- non-crystalline scandium hafnium oxynitride (Hf/(Sc+Hf) = 0.44, N/(N+O) = 0.34): ML-r2SCAN+rVV10 (remark: a learned potential made the glass) gravimetric density 6.76 g/cm³
- non-crystalline silicon-hydrogen (79 at.% Si and 21 at.% H, 2.163 g/cc): ML-r2SCAN+rVV10 (remark: a learned potential made the glass) Young's modulus of elasticity 91 GPa
- monoclinic Ga32O47S (C2): ML-DFT (r2SCAN) shear modulus 89 GPa
- cubic La5SnSb7F (Fm-3m): ML-r2SCAN+rVV10 enthalpy of formation -1.38 eV atom⁻¹
- Fd-3m TiW(110) [bcc (110)] on F-43m GaN(100): ML-r2SCAN+rVV10 with HSE06 band edges (remark: this method failed a lab check) Ec − EF at the interface 0.83 eV
- Li2Dy9H17Se2S10 (C2/m): ML-hybrid DFT (HSE06) (remark: 4f levels left out) estimated band gap 2.85 eV
- orthorhombic Ru3RhGa4 (Pmmm): ML-DFT (r2SCAN) intraband plasma frequency 5.99 eV
- tetragonal Na8N2Te (I41md), interstitial N (N_i): ML-r2SCAN with HSE06 band edges (remark: further charges may be stable) (+/0) level relative to the valence band maximum 1.21 eV